Learned estimates of DFT results.

Compound	Functional	Remark	Density [g/cm3]
amorphous 75.3SiO2-17.6P2O5-7.1TiO2 (mol%)	ML-r²SCAN+rVV10	a learned potential made the glass	2.38
a-Si0.73Hf0.27O0.348N1.101	ML-r²SCAN+rVV10	a learned potential made the glass	5.02
amorphous Zn84Sn16 oxide	ML-r²SCAN+rVV10	a learned potential made the glass	5.85
amorphous 44.4Al2O3-24.1HfO2-25.6ZrO2-6Y2O3 (mol%)	ML-r²SCAN+rVV10	a learned potential made the glass	5.04
amorphous 38.1In2O3-20.6Ga2O3-41.3SiO2 (mol%)	ML-r²SCAN+rVV10	a learned potential made the glass	5.25
amorphous 46.6HfO2-22.7B2O3-17.2GeO2-13.5SrO (mol%)	ML-r²SCAN+rVV10	a learned potential made the glass	5.68
amorphous 78.8ZnO-21.2Al2O3 (mol%)	ML-r²SCAN+rVV10	a learned potential made the glass	4.52
a-Si0.92Al0.08O1.377N0.388	ML-r²SCAN+rVV10	a learned potential made the glass	2.48
a-In44Ge12Te35Se9	ML-r²SCAN+rVV10	a learned potential made the glass	5.92
amorphous Sb43Zn36Si21 oxide	ML-r²SCAN+rVV10	a learned potential made the glass	5.12
a-As21Sb27Te52	ML-r²SCAN+rVV10	a learned potential made the glass	5.70
a-Sb66Si5Se29	ML-r²SCAN+rVV10	a learned potential made the glass	5.56
a-Ba14S53Se24O9	ML-r²SCAN+rVV10	a learned potential made the glass	3.52
amorphous B43Te36Ti21 oxide	ML-r²SCAN+rVV10	a learned potential made the glass	3.99
amorphous 44.7HfO2-20.5Al2O3-31.1ZrO2-3.7Y2O3 (mol%)	ML-r²SCAN+rVV10	a learned potential made the glass	6.46
a-Si61Zr25Hf14	ML-r²SCAN	a learned potential made the glass	6.43
amorphous 50.3HfO2-22.7La2O3-27SiO2 (mol%)	ML-r²SCAN+rVV10	a learned potential made the glass	6.73
amorphous 42.9In2O3-22.9TiO2-18.6SnO2-15.7BaO (mol%)	ML-r²SCAN+rVV10	a learned potential made the glass	6.20
a-Co37Fe23B26P14	ML-r²SCAN	a learned potential made the glass	7.18
amorphous 51Al2O3-49Nb2O5 (mol%)	ML-r²SCAN+rVV10	a learned potential made the glass	4.00
amorphous La55Ta45 oxide	ML-r²SCAN+rVV10	a learned potential made the glass	7.16
amorphous Ca58Ti35W7 alloy	ML-r²SCAN	a learned potential made the glass	2.69
a-Ag34Ga6Te48Se12	ML-r²SCAN+rVV10	a learned potential made the glass	6.81
a-Sb47Ge8Se45	ML-r²SCAN+rVV10	a learned potential made the glass	5.38
a-TaO1.579N0.614	ML-r²SCAN+rVV10	a learned potential made the glass	8.40
amorphous 78K2O-22In2O3 (mol%)	ML-r²SCAN+rVV10	a learned potential made the glass	3.89
amorphous Ta36Al64 alloy	ML-r²SCAN	a learned potential made the glass	8.47
amorphous 50.3SiO2-22.4Al2O3-17.5K2O-9.8SrO (mol%)	ML-r²SCAN+rVV10	a learned potential made the glass	2.52
amorphous Zr80Ba13Nb7 oxide	ML-r²SCAN+rVV10	a learned potential made the glass	5.38
amorphous 40.8Ta2O5-40HfO2-12Nb2O5-7.2Al2O3 (mol%)	ML-r²SCAN+rVV10	a learned potential made the glass	7.15
a-In34Sn11Se55	ML-r²SCAN+rVV10	a learned potential made the glass	5.65
amorphous Al70Hf14Ti14Sr2 oxide	ML-r²SCAN+rVV10	a learned potential made the glass	4.46